Machine-learning estimates (not simulated directly)

Compound  Theory  Remark  Static relative permittivity
a-Na₂O-SiO₂-P₂O₅-B₂O₃ (24.8 mol% Na₂O, 20.2 mol% P₂O₅ and 10.1 mol% B₂O₃, balance SiO₂)  ML-r2SCAN meta-GGA  a learned potential made the glass  5.17